Rough figures, taken from calculations and perturbed at random

## β-Si<sub>3</sub>N<sub>4</sub> (P6<sub>3</sub>/m), defect pair of an interstitial oxygen atom and substitutional carbon on the silicon site
approximate DFT-HSE06 results
remark: C_Si–O_i(0) can rearrange into a lower defect; C_Si–O_i can rearrange into a lower defect
binding energy (positive if they attract) (C_Si(0) + O_i(0) → C_Si–O_i(0)): 1.83 eV

## rutile SnO<sub>2</sub>, defect pair of an interstitial hydrogen atom and an interstitial hydrogen atom
approximate DFT-HSE06 results
binding energy (positive if they attract) (between neutral defects): -0.15 eV

## HfZrO4 (Pc), Si on Hf's site next to a vacancy of Zr, an ordered alloy
approximate DFT-HSE06 results
remark: Si_Hf–v_Zr(-4) may not be converged; Si_Hf–v_Zr can rearrange into a lower defect; v_Zr can rearrange into a lower defect
binding energy (positive if they attract) (Si_Hf(0) + v_Zr(-4) → Si_Hf–v_Zr(-4)): 1.63 eV

## indium gallium zinc oxide InGaZnO<sub>4</sub> (P2/m), defect pair of an interstitial fluorine atom and substitutional tin on the indium site, modeled as an ordered alloy
approximate DFT-HSE06 results
remark: Sn_In–F_i(0) is lower with its parts further apart; Sn_In–F_i can rearrange into a lower defect; F_i can rearrange into a lower defect
binding energy (positive if they attract) (Fermi level at mid-gap): 0.1 eV

## BN (F-43m), S on N's site next to a vacancy of B
approximate DFT-HSE06 results
remark: S_N–v_B(0) has rearranged away from the named sites
binding energy (positive if they attract) (S_N(+1) + v_B(-1) → S_N–v_B(0)): 3.65 eV

## bixbyite In<sub>2</sub>O<sub>3</sub> (Ia-3), defect pair of a missing oxygen atom and substitutional gallium on the indium site
approximate DFT-HSE06 results
binding energy (positive if they attract) (Ga_In(0) + v_O(+2) → Ga_In–v_O(+2)): 0.83 eV

## Si, defect pair of an interstitial nitrogen atom and tin on a lattice site
approximate DFT-HSE06 results
binding energy (positive if they attract) (Fermi level at the valence band's top): 0.64 eV

## 2H-WS2 (P63/mmc), vacancy of W next to interstitial H
approximate DFT-HSE06 results
binding energy (positive if they attract) (v_W(-1) + H_i(+1) → v_W–H_i(0)): 1.74 eV

## Si2N2O (Cmc21), vacancy of O next to a vacancy of Si
approximate DFT-HSE06 results
remark: v_Si can rearrange into a lower defect
binding energy (positive if they attract) (v_O(0) + v_Si(0) → v_O–v_Si(0)): 3.76 eV

## 4H-SiC (P6<sub>3</sub>mc), defect pair of substitutional magnesium on the silicon site and a carbon-on-silicon antisite
approximate DFT-HSE06 results
binding energy (positive if they attract) (C_Si(0) + Mg_Si(+1) → C_Si–Mg_Si(+1)): 0.44 eV

## sapphire (Al<sub>2</sub>O<sub>3</sub>), defect pair of substitutional silicon on the aluminum site and substitutional nitrogen on the oxygen site
approximate DFT-HSE06 results
binding energy (positive if they attract) (N_O(-1) + Si_Al(+1) → N_O–Si_Al(0)): 1.18 eV

## diamond (C), defect pair of silicon on a lattice site and phosphorus on a lattice site
approximate DFT-HSE06 results
binding energy (positive if they attract) (between neutral defects): -1.93 eV

## molybdenite (MoS<sub>2</sub>) (P6<sub>3</sub>/mmc), defect pair of an interstitial hydrogen atom and substitutional rhenium on the molybdenum site
approximate DFT-HSE06 results
remark: the donor level of Re_Mo is probably too deep
binding energy (positive if they attract) (Re_Mo(+1) + H_i(+1) → Re_Mo–H_i(+2)): -0.44 eV

## 2H-WSe<sub>2</sub>, defect pair of a missing selenium atom and substitutional rhenium on the tungsten site
approximate DFT-HSE06 results
remark: the donor level of Re_W is probably too deep
binding energy (positive if they attract) (between neutral defects): 1.08 eV

## cuprite Cu<sub>2</sub>O, defect pair of substitutional zinc on the copper site and substitutional chlorine on the oxygen site
approximate DFT-HSE06 results
binding energy (positive if they attract) (Fermi level at mid-gap): 0.13 eV

## monoclinic ZrO<sub>2</sub> (P2<sub>1</sub>/c), defect pair of substitutional scandium on the zirconium site and substitutional scandium on the zirconium site
approximate DFT-HSE06 results
binding energy (positive if they attract) (between neutral defects): 1.17 eV